None of the values below was calculated or measured; each is a machine-learned estimate of what the named method would yield. Some random noise has been added.

The value we adopt for the surrogate r²SCAN best-site segregation energy (interface minus semiconductor interior) of one Pt atom in an interstitial position located at the Si (001)/WSi2 boundary (remark: an idealized interface) is -2.2 eV.
This section concerns Cu (001) on SnO2 (110) with 14.0 atoms of S per square nanometre trapped beneath the film (remark: not checked against measurements), whose relaxed film-substrate work of separation in surrogate r²SCAN is about 0.21 J/m².
For the binding energy (energy cost of separating the pair) for neutral pair from neutral constituents for a F_O-Zr_Al pair in θ-Al2O3 (C2/m), the surrogate HSE06 value is 0.4 eV.
When the Pt interstitial held at the Se4V cluster in diamond cubic Si is treated with surrogate HSE06, the trapping energy (energy released when the neutral cluster binds one more neutral interstitial) is about 0.9 eV.
If you need the incremental interstitial binding energy for the defect in Si made by adding an interstitial Hf atom to the vacancy-dopant cluster CV (remark: all defects neutral), surrogate HSE06 gives 4.31 eV.
For a single Li interstitial at the buried interface of ZrSi2-covered Si (110) (remark: an idealized interface), we find the surrogate r²SCAN segregation energy (dopant energy at the best interface site minus that inside the semiconductor) to be about -0.9 eV.
With the surrogate HSE06 functional, the binding energy E_b (neutral pair from neutral constituents, > 0 is attractive) for the oxygen-vacancy pair (O_i–V_Ga) in zinc-blende GaSb (F-43m, #216) works out to 0.6 eV.
Note on the Al (111)/TaB (111) junction incorporating H impurities at 1.2e15 cm⁻² (remark: this method has passed no lab check, and failed one on pairs that react): relaxed film-substrate work of separation with surrogate r2SCAN+rVV10 is 1.5 J/m².
Turning to B-terminated ZrB2 (0001) coated with Ru (0001), with B at a dose of 1.0e15 cm^-2 at the boundary (remark: not checked against measurements), the surrogate r²SCAN relaxed separation work (lower of the values for leaving the impurity on the film or on the substrate) amounts to 3.3 J/m².
